Task: estimate the ML-r2SCAN+rVV10 result for Sb2CdO4 in C2/m, no. 12.
Answer: formation energy -1.41 eV/atom

Q: What does ML-r2SCAN+rVV10 give for Bi2Cu2Al2Se3Cl8 in Amm2?
A: The formation energy is -1.13 eV/atom.

Task: estimate the ML-r2SCAN result for IrGaGe in C2/m, no. 12.
Answer: formation energy -0.31 eV/atom

Q: What does ML-r2SCAN give for Al2SnTe in P6322?
A: The formation energy is -0.08 eV/atom.

Q: What does ML-r2SCAN give for BaCa2Ga4 in Immm?
A: The formation energy is -0.52 eV/atom.

Q: What does ML-r2SCAN give for Pd6W3S7 in C2/m, no. 12?
A: The formation energy is -0.47 eV/atom.

Task: estimate the ML-r2SCAN result for Y2AlCu3Au4 in P-4m2, no. 115.
Answer: formation energy -0.50 eV/atom

Q: What does ML-r2SCAN give for Hf2Co2Sn in P4/mbm, no. 127?
A: The formation energy is -0.33 eV/atom.